Estimated by a model fitted to DFT

[ML-estimated r²SCAN+rVV10] SmSF(001) (P4/nmm)/CuCl(100) (F-43m): work of separation = 0.7 J/m²
[ML-estimated r²SCAN+rVV10] Fm-3m Al(110) on I-43d Cu15Si4(110): work of separation = 2.9 J/m²
[ML-estimated r²SCAN+rVV10] Ge(111) (Fd-3m)/RbHoS2(0001) (R-3m): work of separation = 0.3 J/m²
[ML-estimated r²SCAN+rVV10] Pd4Se(100) (P-42_1c)/Na2PtO2(001) (Immm) (remark: this method failed a lab check: work of separation): work of separation = 1.1 J/m²
[ML-estimated r²SCAN+rVV10] GaSb(110) (F-43m)/Y3TaO7(100) (C222_1): work of separation = 0.7 J/m²
[ML-estimated r²SCAN+rVV10] ScPdSb(110) (F-43m)/Cu3VS4(110) (P-43m): work of separation = 1.4 J/m²
[ML-estimated r²SCAN+rVV10] Fddd InOF(100) on I-42d AgGaS2(110): work of separation = 1.5 J/m²
[ML-estimated r²SCAN+rVV10] SrHg(100) (Pm-3m)/InGaAs2(100) (P-4m2) [zincblende (110)] (remark: this method failed a lab check: work of separation): work of separation = 1.5 J/m²
[ML-estimated r²SCAN+rVV10] R-3m Sb(0001) on Pm-3m Po(100): work of separation = 0.5 J/m²
[ML-estimated r²SCAN+rVV10] YbHg(111) (Pm-3m)/ScAuSn(110) (F-43m) (remark: this method failed a lab check: work of separation): work of separation = 2 J/m²
[ML-estimated r²SCAN+rVV10] KMgF3(100) (Pm-3m)/MnO2(100) (P4_2/mnm): work of separation = 1 J/m²
[ML-estimated r²SCAN+rVV10] Pm-3m Sc3InN(100) on Pm-3m LaPd3(100): work of separation = 3.6 J/m²